Estimates, from a fitted model

Columns: ML-estimated band gap [electron-volts]; ML-estimated compression modulus [GPa]
CuCBrN, 3.9, 23.9
C0.98N0.02, 3.5, 243
K0.0942Na1.7898Ni0.0384O, 2.4, 49.1
CsLi3Gd2Se5, 2.4, 35.3
Zn3LaMn4O12, 1.5, 199
H5HgC2SO6Cl, 4.1, 23.1
S0.03Te0.97, 0.40, 19.5
LiIn3O5, 3.4, 133